Properties predicted by machine learning for known or invented materials (not simulated directly):

Within ML-r²SCAN, LaRu2InP [I4mm] is found to have a universal anisotropy index A^U of 0.60.